Machine-learning estimates, not calculations

ML-predicted HSE06 run on diamond cubic Si, substitutional Pd on the Si sublattice next to Sn on the Si site (remark: shallow levels aren't counted) finished: energy of the 0/-1 transition above the valence band top = 0.97 eV
ML-estimated HSE06 run on rock-salt MgO, complex of Ga in place of one Mg atom and a N interstitial (remark: shallow levels aren't counted) finished: transition level above valence band (+1/0) = 2.49 eV
ML-HSE06 run on wurtzite ZnO (P63mc), nearest-neighbor pair of a missing Zn atom and Ca on the Zn site (remark: shallow levels aren't counted) finished: ε(+1/0) − E_V = 0.49 eV
ML-HSE06 run on baddeleyite (ZrO2), substitutional aluminum on the zirconium sublattice next to a Fe_Zr substitution (remark: shallow levels aren't counted) finished: transition level for 0/-1 relative to the VBM = 1.16 eV
ML-predicted HSE06 run on tetragonal SrTiO3 (I4/mcm), nearest-neighbor pair of lithium replacing a titanium atom and carbon replacing a strontium atom (remark: shallow levels aren't counted) finished: transition level above valence band (-1/-3) = 2.52 eV
surrogate HSE06 run on α-Al2O3, complex of interstitial F and a Mn atom at an interstitial site (remark: shallow levels aren't counted) finished: ε(+2/+1) − E_V = 2.03 eV
ML-predicted HSE06 run on A-type La2O3, complex of a magnesium atom occupying a lanthanum site and a H_i interstitial (remark: shallow levels aren't counted) finished: transition level above valence band (+1/0) = 0.67 eV
surrogate HSE06 run on monoclinic HfO2 (P21/c), W-on-Hf substitution and an interstitial Mn atom on neighbouring sites (remark: shallow levels aren't counted) finished: transition level above valence band (+4/+3) = 2.04 eV
ML-predicted HSE06 run on zinc-blende GaAs, Y on the Ga sublattice in the first coordination shell of the Li_Ga substitutional defect (remark: shallow levels aren't counted) finished: transition level above valence band (-1/-2) = 0.36 eV
ML-HSE06 run on zinc-blende SiGe, nearest-neighbor pair of a Fe atom at an interstitial site and K substituting for Si, an ordered alloy (remark: shallow levels aren't counted) finished: ε(0/-1) above the valence band maximum = 0.52 eV
ML-estimated HSE06 run on sphalerite (ZnS), interstitial Cu next to a single Cl interstitial (remark: shallow levels aren't counted) finished: thermodynamic charge transition level (+2/+1) from the valence band = 0.47 eV
estimated HSE06 run on bulk 2H-MoS2, nearest-neighbour configuration of Ba at a site normally held by Mo and Si on the Mo sublattice (remark: shallow levels aren't counted) finished: -1/-2 thermodynamic level (from VBM) = 0.71 eV
surrogate HSE06 run on tungstenite (WS2) (P63/mmc), Ga_W substitution paired with sodium replacing a tungsten atom (remark: shallow levels aren't counted) finished: ε(-2/-3) − E_V = 0.96 eV
ML-estimated HSE06 run on w-AlN, complex of substitutional As on the Al site and a single Li atom replacing Al at nearest-neighbour separation (remark: shallow levels aren't counted) finished: transition level above valence band (+1/0) = 0.92 eV
ML-HSE06 run on 4H-SiC (P63mc), nearest-neighbor pair of a P atom occupying a Si site and Co on the Si site (remark: shallow levels aren't counted) finished: position of the +1/0 level above the VBM = 0.77 eV
ML-HSE06 run on fluorite CeO2, C_O-H_i pair (remark: shallow levels aren't counted) finished: ε(+1/-1) referenced to the valence band edge = 2.58 eV
surrogate HSE06 run on cubic Y2O3 (Ia-3), Ni in place of one Y atom next to Ta at an Y site (remark: shallow levels aren't counted) finished: ε(+1/0) above the valence band maximum = 4.13 eV
surrogate HSE06 run on β-Ga2O3, P on O's site next to interstitial K (remark: shallow levels aren't counted) finished: +4/+2 thermodynamic level (from VBM) = 1.44 eV
surrogate HSE06 run on Hf0.5Zr0.5O2 in hafnia's polar orthorhombic form, with Hf and Zr in alternate (001) planes, nearest-neighbour pair of a single Ca atom replacing Hf and the La-on-Hf substitution (remark: shallow levels aren't counted) finished: thermodynamic +2/+1 level above the valence band = 0.33 eV
estimated HSE06 run on germanium, defect pair of gallium on a lattice site and vanadium at an interstitial site (remark: shallow levels aren't counted) finished: (+/0) charge transition level above the VBM = 0.56 eV
ML-predicted HSE06 run on h-BN (P63/mmc), 1NN complex of N on the B sublattice with Si occupying one B site (remark: shallow levels aren't counted) finished: +1/0 ionization level above the VBM = 3.1 eV
ML-HSE06 run on zinc-blende GaP (F-43m), La_Ga substitutional defect adjacent to C occupying one P site (remark: shallow levels aren't counted) finished: 0/-1 charge-state transition energy above the VBM = 0.15 eV
ML-estimated HSE06 run on bixbyite In2O3 (Ia-3), Be_In-F_i pair (remark: shallow levels aren't counted) finished: transition level for 0/-1 relative to the VBM = 1.37 eV
ML-estimated HSE06 run on alpha-quartz SiO2, C on Si's site next to Zn on Si's site (remark: shallow levels aren't counted) finished: 0/-1 level, VBM-referenced = 1.94 eV